# Machine-learning estimates for materials that may not exist

Al12Ge10Pd3O41 (space group P4122) | ML-DFT (r2SCAN) | static relative permittivity: 10
SrNiC2 (space group P41) | ML-DFT (r2SCAN) | predicted band gap: 0.4 eV
Y2SSe2 (space group R-3m) | ML-r²SCAN+rVV10 | hole mass: 0.8 m0
Cu8Ni23Os (space group P4/mmm) | ML-DFT (r2SCAN) | formation enthalpy: 0.1 eV/atom
In0.25Al0.625Ga0.125Sb/InGaSb (In content 12.5%) heterostructure, coherently strained to (110)-oriented ZnTe | ML-HSE06+SOC (remark: this method failed a lab check) | CBO (In0.125Ga0.875Sb relative to In0.25Al0.625Ga0.125Sb): -0.3 eV
1L-MoSe2 on a Ni(110) electrode | ML-r²SCAN+rVV10 | ideal work of separation (unrelaxed): 1.4 J/m^2
BaRh3As2 (11-3) surface (space group C2/m) | ML-DFT (r2SCAN) | E_vac − EF: 3.5 eV
Fe2Si5 (space group I4/mmm) | ML-DFT-PBEsol | predicted band gap: 0.0 eV
C7H7N2NdO8 (1-12) surface (space group P-1) | ML-r²SCAN+rVV10 | γ_surf: 0.4 J/m^2
YCoB (021) surface (space group Cmcm) | ML-DFT (r2SCAN) | E_vac − EF: 3.2 eV
Sc12Cu6In (space group P4/nmm) | ML-DFT (r2SCAN) | predicted band gap: 0.0 eV
NiCu2Se4 bilayer | ML-r²SCAN+rVV10 (remark: this method failed a lab check) | interlayer separation energy: 0.48 J/m^2